However they are worded, all statements below give machine-learned estimates of the named method's results, not calculations or measurements. Some random noise has been added.

For the sequential binding energy (energy with which the preformed neutral cluster holds one further neutral interstitial) of one Mn atom in an interstitial position bound to the Ga4V cluster in Si, surrogate HSE06 yields 1.74 eV.
Surrogate HSE06 pair binding energy for neutral defects (positive if bound) for the Nb_Si–Mn_Si complex in diamond cubic Si (#227): 2.58 eV.
Density functional theory with surrogate HSE06 puts the pair binding energy (positive if bound) for neutral pair from neutral constituents for a complex of substitutional platinum on the germanium site and substitutional selenium on the germanium site in zinc blende SiGe (ordered alloy phase) at 1.3 eV.
For Ge (germanium) containing F at an interstitial site attached to a cluster of two N substituted next to a vacancy, the trapping energy (energy released when the neutral cluster binds one more neutral interstitial) at the surrogate HSE06 level of theory is 2.1 eV.
We report the surrogate HSE06 complex binding energy for neutral defects (isolated defects minus complex) for Ru on Si's site next to interstitial S in diamond cubic Si (Fd-3m) as 1.5 eV.
The surrogate HSE06 value of the binding energy (neutral defects, energy cost of separating the pair) for the Nb–Hf complex (Nb_i–Hf_i) in diamond cubic Si (No. 227) is 1.5 eV.
Within surrogate HSE06, the association energy (positive means attraction) for neutral defects for Hf on Si's site next to interstitial Mo in diamond cubic Si (Fd-3m) comes to 1.41 eV.
The surrogate HSE06 binding energy of the complex (positive = bound) for neutral defects for Ba on Ge's site next to Zn on Si's site in zinc-blende SiGe (F-43m, an ordered alloy) is 1.7 eV.
The surrogate HSE06 prediction for the association energy for neutral defects (energy released on pairing) of Ca on Ge's site next to interstitial Cu in diamond-cubic Ge (Fd-3m) is 2.43 eV.
The predicted pair binding energy for neutral pair from neutral constituents (isolated defects minus complex) for Au on Ge's site next to interstitial Ni in zinc-blende SiGe (F-43m, an ordered alloy), using surrogate HSE06, is 1.5 eV.
Next is a Mo–Te defect pair (Mo_i–Te_Si) in silicon-I, where surrogate HSE06 puts the binding energy Eb for neutral pair from neutral constituents (> 0 is attractive) at about 0.57 eV.
Note that the surrogate HSE06 binding energy of the complex (neutral defects, energy cost of separating the pair) for a vanadium substitutional next to a Ti substitutional in Si-I is 1.3 eV.
The entry for the Ta-Co pair (Ta_{Ge}–Coᵢ) in zincblende SiGe (ordered alloy phase) records the surrogate HSE06 binding energy (positive if they attract) (between neutral defects) as about 0.9 eV.
We report the surrogate HSE06 total complex binding energy (summed formation energies of the neutral constituents minus that of the neutral cluster) for a vacant site bordered by two Zn and one B in substitutional positions in Si-I as 4.2 eV.
For the Au–Au complex (Au(Ge)–Au(Ge)) in zinc-blende SiGe (F-43m, #216, ordered alloy structure), surrogate HSE06 gives the binding energy (positive if they attract) (between neutral defects) as 0.4 eV.
As for Zr at an interstitial site added to the Ga2V complex in diamond-cubic Ge, the trap binding energy (last interstitial only, all species neutral, positive if trapped) with surrogate HSE06 comes out at 2.8 eV.
